{"compound": "monoclinic Sr3ScSb3(001) surface", "space_group": "#14", "system": "from the bulk band edges", "method": "ML-r2SCAN+rVV10", "ionization potential [eV]": 3.6}
{"compound": "triclinic Ga8Cr4O11", "space_group": "#1", "method": "ML-DFT-HSE06", "estimated band gap [eV]": 0.2}
{"compound": "tetragonal Y3C", "space_group": "#99", "method": "ML-DFT-r2SCAN", "estimated band gap [eV]": 0.0}
{"compound": "orthorhombic OsIr2(101) surface", "space_group": "#71", "method": "ML-DFT-r2SCAN", "E_surf [J/m2]": 2.8}
{"compound": "orthorhombic Y2Zr5Te5O8", "space_group": "#21", "method": "ML-DFT-r2SCAN", "G-modulus [GPa]": 35}
{"compound": "tetragonal MnCo2Pd2(115) surface", "space_group": "#115", "method": "ML-RPBE", "ΔE_O (RPBE) [eV]": -0.1}
{"compound": "BaNb2O6 (010) [C2221] contacted by WC (10-10) [P-6m2]", "method": "ML-r2SCAN+rVV10 with HSE06 band edges", "remark": "this method failed a lab check", "φ_Bn [eV]": 0.9}
{"compound": "amorphous indium-titanium-selenium (64 at.% In, 20 at.% Ti and 16 at.% Se)", "method": "ML-DFT-r2SCAN", "remark": "a learned potential made the glass", "zero-frequency dielectric constant": 24}
{"compound": "La10Te6PdO12", "space_group": "Amm2", "system": "at 300 K", "method": "ML-DFT-r2SCAN", "κ_lat without phonon-isotope scattering [W/(m·K)]": 2.9}
{"compound": "AlPO4 (0001) [P3121] on a CaMg2N2 (0001) [P-3m1] substrate", "method": "ML-r2SCAN+rVV10", "remark": "this method failed a lab check", "ideal work of separation [J/m2]": 2.2}
{"compound": "RuZn3/GaP (100) interface", "method": "ML-DFT-r2SCAN", "interface energy [J/m2]": 0.9}
{"compound": "MgSe2", "space_group": "P6/mmm", "system": "Se and Mg on each other's sites, charge: 0", "method": "ML-DFT-r2SCAN", "energy cost of swapping two nearby atoms [eV]": 3.5}
{"compound": "rhombohedral TlMn3I8", "space_group": "#166", "method": "ML-DFT-HSE06", "estimated band gap [eV]": 0.0}
{"compound": "NbB3", "space_group": "P6/mmm", "method": "ML-DFT-r2SCAN", "formation enthalpy [eV atom⁻¹]": -0.4}
{"compound": "rhombohedral Ag15Pd2In15O32", "space_group": "#166", "method": "ML-r2SCANh", "estimated band gap [eV]": 1.4}
{"compound": "Au", "space_group": "Fm-3m", "system": "dilute C solute", "method": "ML-DFT-r2SCAN", "solution energy relative to the elemental solute [eV]": 3.5}
{"compound": "Al2O3 (0001) [R-3c] on Ga2AsP (001) [P-4m2] [zincblende (100)]", "method": "ML-r2SCAN+rVV10 with HSE06 band edges", "valence band offset E_v(Al2O3) − E_v(Ga2AsP) [eV]": -3.2}
{"compound": "cubic AlGa7Sb8", "space_group": "#216", "method": "ML-r2SCAN+rVV10", "average linear thermal expansivity at room temperature [ppm/°C]": 6}
{"compound": "Sc2SnO5", "space_group": "Cmcm", "method": "an ML model of a calculation of effective masses (r2SCAN on HSE06's structure, without spin-orbit coupling)", "mean hole effective mass m_h* [m_0]": 2.0}
{"compound": "trigonal HPd2Se3(0001) surface", "space_group": "#164", "method": "ML-RPBE", "ΔE_N (RPBE) [eV]": 2.1}
{"compound": "amorphous germanium-silicon-arsenic-selenium-sulfur (30 at.% Ge, 13 at.% Si, 8 at.% As, 36 at.% Se and 13 at.% S)", "method": "ML-r2SCAN+D3", "remark": "a learned potential made the glass", "ΔE_form [eV atom⁻¹]": -0.2}
{"compound": "Pm-3m RuAl(100) on Fd-3m LaMg2(100)", "method": "ML-r2SCAN+rVV10", "remark": "this method failed a lab check", "ideal work of separation [J/m2]": 4.1}
{"compound": "cubic HfSi", "space_group": "#225", "system": "Si interstitial migration, path: the easiest", "method": "ML-r2SCAN on a learned potential's paths", "migration barrier [eV]": 0.6}
{"compound": "orthorhombic LaGd9Sc2Mn3S21", "space_group": "#64", "method": "ML-DFT-r2SCAN", "conduction-band effective mass [m_0]": 3}
{"compound": "a-MgO0.86N0.1/4H-SiC stack", "method": "ML-r2SCAN with hybrid band edges", "remark": "a learned potential made the glass; this method failed a lab check", "electron barrier height [eV]": -0.8}
{"compound": "Tl(0001) on Ga2O3(11−20) (corundum structure)", "method": "ML-r2SCAN+rVV10 with HSE06 band edges", "φ_Bn [eV]": 0.3}
{"compound": "niobium in cobalt at 750 K", "method": "ML-DFT-r2SCAN", "grain boundary segregation free energy [eV]": -0.5}
{"compound": "CaAg8Zn4", "space_group": "I4/mmm", "method": "ML-DFT-r2SCAN", "incompressibility [GPa]": 89}
{"compound": "amorphous Si47La42Y11 oxide", "method": "ML-DFT-r2SCAN", "remark": "a learned potential made the glass", "ΔE_form [eV atom⁻¹]": -3.4}
{"compound": "trigonal Ti3SnIr2(11-20) surface", "space_group": "#164", "method": "ML-DFT-r2SCAN", "E_vac − E_F [eV]": 4.3}
{"compound": "rhombohedral MgZnTeSe", "space_group": "#160", "system": "N on the Se site", "method": "ML-r2SCAN+rVV10 with HSE06 band edges", "remark": "further charges may be stable", "(0/−) level relative to the valence band maximum [eV]": 0.1}
{"compound": "Sb2BTe", "space_group": "P63/mmc", "method": "ML-DFT-r2SCAN", "ρ(300 K) [μΩ cm]": 33}